Predictions of a model fitted to DFT for materials that may not exist (not simulated directly)

When the (201) surface of Zr3PaNi3 in Cmm2 is calculated with ML-r2SCAN+rVV10, the surface energy is 2.05 J/m2.